Surrogate-model predictions

We ran ML-r²SCAN on interstitial vanadium diffusion in polar orthorhombic HfO₂ (q=0) and found that its migration barrier is 2.26 eV.
When Au on Si's site next to B on Si's site in 4H-SiC is calculated with ML-predicted HSE06 (remark: shallow levels aren't counted), the location of ε(-1/-2) above the valence band edge is 1.34 eV.